copper rhodium sulfide (CuRh4S8) [F-43m]; ML-r2SCAN meta-GGA (remark: probably metallic, and in good metals electrons carry most of the heat); theoretical minimum κ_L: 0.747 W m-1 K-1
CoGa5GdRuSr [R-3m]; ML-r2SCAN meta-GGA; C33: 127 GPa
Sc7BCl12 [R-3]; ML-r²SCAN+rVV10; lowest free-carrier plasma energy: 0.47 eV
Ca3Ti2Zn4 [C2/m]; ML-r2SCAN meta-GGA; universal anisotropy: 1.55